# Neural-network predictions for known or invented materials (not simulated directly)

Calculations on the (10-10) surface of Sc3Cu2Ga [P-3m1] with ML-r²SCAN yield a work function of 3.33 eV.
Calculations on La₂Co₂O₃Se₂ [P6₃cm, no. 185] with ML-r²SCAN yield a bulk modulus of 87 GPa.
Calculations on substitutional Co on the Sb site in Ba₂TlSbO₆ [C2/m, no. 12] with ML-HSE (remark: further charges may be stable) yield a transition level above valence band (0/-1) of 0.68 eV.
Calculations on La₅Ag₄Ga [P4/mmm, no. 123] with ML-GGA-PBEsol yield a bulk modulus of 58 GPa.
With ML-r²SCAN, we obtain for K6Ba6Be2O11 [P-1] a static dielectric constant of 16.3.
Calculations on an O monovacancy in silica (SiO₂) [P4₂/mnm, no. 136] with ML-HSE (remark: further charges may be stable) yield a transition level above valence band (+1/0) of 3.56 eV.
Calculations on Zr₄Al₄CrPdRh₄ [Immm, no. 71] with ML-r²SCAN yield a shear modulus of 72 GPa.
Calculations on the (101) surface plane of Ba₃Sc₂O₆ [I4/mmm, no. 139] (from the bulk band edges) with ML-r²SCAN yield an ionization energy of 4.14 eV.
With ML-r²SCAN, we obtain for a neutral Ge monovacancy in Y₄Ge₃O₁₂ [I4̄3d, no. 220] (germanium chemical potential at its upper limit) a formation energy of 9.71 eV.
With ML-r2SCAN with HSE06 band edges, we obtain for the zirconium monoarsenide/InGaP₂(001) contact (remark: this method failed a lab check) an electron barrier of 0.78 eV.
Calculations on the LaZn₅/6H-SiC(0001̄) contact with ML-r2SCAN with HSE06 band edges (remark: this method failed a lab check) yield an electron barrier of 2.10 eV.
With ML-r2SCAN with hybrid band edges, we obtain for amorphous Nb₀.₈Sc₀.₂O₂.₃/ML molybdenum disulfide (remark: a learned potential made the glass; this method failed a lab check) an electron barrier of 0.69 eV.
Calculations on Ni₂Pd₄Te [P4/mmm, no. 123] with ML-r²SCAN yield an estimated band gap of 0.00 eV.
Calculations on amorphous Zn₀.₈₂Si₀.₁₄In₀.₀₄O₁.₁₆ with ML-r2SCAN+rVV10 (remark: a learned potential made the glass) yield a density of 5.07 g/cm³.
With ML-r²SCAN, we obtain for amorphous silicon yttrium strontium oxynitride (Y/(Si+Y+Sr) = 0.43, Sr/(Si+Y+Sr) = 0.13, N/(N+O) = 0.4) (remark: a learned potential made the glass) a static dielectric constant of 13.9.
Calculations on amorphous H₀.₄₂Si₀.₃₄Ta₀.₁₆Zr₀.₀₈ (mass density 2.081 g cm⁻³) with ML-r²SCAN (remark: a learned potential made the glass) yield a static dielectric constant of 15.4.